Approximate values from a learned model for possibly hypothetical materials (not calculations):

Q: What does ML-r²SCAN+U give for F1 Fe1 Mg1 O4 P1 (Cc, monoclinic)?
A: The CB1–CB2 separation within the CBM spin channel is 0.02 eV.

Q: What does ML-r²SCAN+rVV10 give for Cl4 K1 O1 Os1 (C2/m, monoclinic)?
A: The predicted smallest direct gap is 0.66 eV.

Q: What does ML-DFT (r2SCAN) give for Ge4 Ni6 Y1 (P-6m2, hexagonal)?
A: The interband ε2 at 1 eV is 30.9.

Q: What does ML-DFT (r2SCAN) give for Ca1 Se3 Sn2 Sr1 Te3 (Pmc2_1, orthorhombic) (at 300 K)?
A: The median phonon lifetime (heat-carrying modes) is 3.77 ps.